Formula & Theory & Formation energy per atom [eV per atom] \\
\hline
double perovskite Ca2CoO6Te & ML-r²SCAN+U & -2.26 \\